formula; symmetry; case; functional; remark; result
tetragonal Cu3Cd2Al2La2Si; I4/mmm; -; ML-r2SCAN+rVV10; -; predicted E_gap 0.00 eV
a-SiO2/(Po,Sc)Ox/a-HfO2 (Po:Sc = 50:50 in the interlayer); -; -; ML-r2SCAN meta-GGA; "a learned potential made the glass; this method failed a lab check; the HfO2 is largely crystalline"; shift in threshold voltage -0.685 V
monoclinic RuCu18Sb17; Cm; (001) facet; ML-RPBE; -; RPBE adsorption energy of S -0.03 eV
tetragonal Ag2NbZrGe4; P4mm; pair of Ge_Zr and Zr_Ge antisite defects, charge: 0; ML-r2SCAN meta-GGA; -; site-exchange energy for two neighboring atoms 2.50 eV
triclinic Be3P2; P-1; -; ML-r2SCAN meta-GGA; -; mh* 0.41 m_0
orthorhombic Fe5GaTi2Si4; Pmma; -; ML-r2SCAN meta-GGA; -; Drude plasma energy ħΩ_p 1.75 eV
V2GaC(0001)/ZrC(100) interface; -; -; ML-r2SCAN+rVV10; this method failed a lab check; ideal work of separation 3.81 J/m²
tetragonal Au2YB2; I4/mmm; -; ML-r2SCAN meta-GGA; without LO-TO splitting; highest optical phonon frequency at Γ 806 1/cm
a-SiO2/(Na,Eu)Ox/a-HfO2 (Na:Eu = 75:25 in the interlayer); -; -; ML-r2SCAN meta-GGA; "a learned potential made the glass; this method failed a lab check; the HfO2 is largely crystalline"; shift in threshold voltage -1.346 V
monoclinic YLiP4O12; C2/c; -; ML-r2SCAN meta-GGA; -; ε∞ 2.59
cubic PtIrHfMg; F-43m; (110) facet; ML-r2SCAN meta-GGA; -; work function 4.26 eV
cubic Hf3N4; Fd-3m; -; ML-r2SCAN meta-GGA; -; ion-clamped dielectric constant (r²SCAN) 8.1